Rough figures, taken from calculations and perturbed at random

{"compound": "β-Ga2O3", "space_group": "C2/m", "system": "V_O vacancy beside an In atom occupying a Ga site", "method": "approximate HSE06", "binding energy of the neutral pair [eV]": 0.15}
{"compound": "wurtzite GaN", "space_group": "P63mc", "system": "nearest-neighbour pair of the O_N substitutional defect and Ge at a site normally held by Ga", "method": "approximate HSE06", "binding energy associated with Ge_Ga(+1) + O_N(+1) → Ge_Ga–O_N(+2) [eV]": -0.85}
{"compound": "m-HfO2", "system": "Y in place of one Hf atom beside a F atom occupying an O site", "method": "approximate HSE06", "binding energy for all-neutral constituents [eV]": 5.64}
{"compound": "α-Al2O3", "space_group": "R-3c", "system": "H_i-H_i complex", "method": "approximate HSE06", "energy released by the reaction H_i(-1) + H_i(+1) → H_i–H_i(0) [eV]": 2.85}
{"compound": "Hf0.5Zr0.5O2 in hafnia's polar orthorhombic form, with Hf and Zr in alternate (001) planes", "system": "nearest-neighbor pair of an extra, interstitial hydrogen atom and a tantalum atom occupying a hafnium site", "method": "approximate HSE06", "pair binding energy (Ta_Hf(-1) + H_i(-1) → Ta_Hf–H_i(-2)) [eV]": 0.51}
{"compound": "m-ZrO2", "system": "La occupying one Zr site next to Hf occupying one Zr site", "method": "approximate HSE06", "binding energy, neutral complex from neutral partners [eV]": 0.34}